Machine-learning estimates, not calculations

[ML-estimated HSE06 hybrid DFT] HfO2 (Pca21), La on Hf's site next to interstitial vanadium (V, which isn't a vacancy): E_bind (neutral pair from neutral constituents, positive means attraction) = 4 eV